Estimates from a network trained on simulations:

Compound & Symmetry & Theory & Elastic stiffness C33 [GPa] \\
\hline
Ti$_{4}$TaRe & P4/mmm & ML-r2SCAN meta-GGA & 207 \\
Sc$_{2}$MgZn$_{3}$ & P$\bar{3}$m1 & ML-r2SCAN meta-GGA & 165 \\
La2Au4Zn3Ga & P-4m2 & ML-r2SCAN meta-GGA & 115 \\
Hg$_{2}$Co$_{3}$Zn & P4/mmm & ML-r2SCAN meta-GGA & 126 \\
Hf$_{2}$ZrSc$_{3}$MnFe$_{2}$Co$_{3}$ & P4mm & ML-r2SCAN meta-GGA & 191 \\
Y$_{6}$NiAg$_{5}$ & C2/m & ML-r2SCAN meta-GGA & 104 \\
Lu$_{3}$MgPt$_{2}$ & Pmc2$_{1}$ & ML-r2SCAN meta-GGA & 118 \\
HfCrAl6 & P4/nmm & ML-r2SCAN meta-GGA & 215 \\
H$_{32}$C$_{33}$N$_{6}$O$_{7}$ & P$\bar{1}$ & ML-r²SCAN+rVV10 & 28 \\
HfAlInO$_{5}$ & C2/c & ML-r2SCAN meta-GGA & 261 \\
WMoFeSi$_{2}$ & Imm2 & ML-r2SCAN meta-GGA & 447 \\
Fe2Ni2Rh2Cl8F5 & Fmmm & ML-r²SCAN+U & 69 \\
Ca$_{5}$Ag$_{6}$BiAu$_{8}$ & I4$_{1}$md & ML-r2SCAN meta-GGA & 103 \\
KNd$_{2}$SbO$_{6}$ & C2/m & ML-r2SCAN meta-GGA & 174 \\
ScMnSi$_{2}$Se$_{6}$ & P6$_{3}$mc & ML-r2SCAN meta-GGA & 31 \\
BaAl$_{2}$O$_{4}$ (barium aluminate) & Pbcm & ML-r2SCAN meta-GGA & 172 \\
Lu$_{2}$NiO$_{4}$ & Fddd & ML-r2SCAN meta-GGA & 235 \\
Zr$_{4}$Ni$_{2}$In$_{5}$ & P2/m & ML-r2SCAN meta-GGA & 165 \\
Zn$_{3}$Co$_{2}$Te$_{2}$O$_{6}$ & Immm & ML-r²SCAN+U & 159 \\
LaSc$_{2}$CoPPd$_{9}$ & Imma & ML-r2SCAN meta-GGA & 193 \\
La$_{4}$Sb$_{2}$PSe & P2/m & ML-r²SCAN+rVV10 & 101 \\
BiCaCu$_{2}$ & R3m & ML-r²SCAN+rVV10 & 67 \\
BeNb$_{2}$Ga$_{3}$Co$_{3}$Ge$_{3}$ & C2/m & ML-r2SCAN meta-GGA & 268 \\
Ca8MgPd7Au6 & Cmcm & ML-r2SCAN meta-GGA & 105 \\